A fitted model's guesses for possibly hypothetical materials:

a-SiO$_2$/(Ta,Sm)O$_x$/a-HfO$_2$ (Ta:Sm = 75:25 in the interlayer) was studied in ML-r2SCAN meta-GGA (remark: a learned potential made the glass; this method failed a lab check; the HfO2 is largely crystalline), where its threshold shift equals -0.19 V. Within ML-r²SCAN and r²SCAN+rVV10, monoclinic CdAl$_4$As$_4$S (Cm) is found to have an electronic permittivity of 7.7.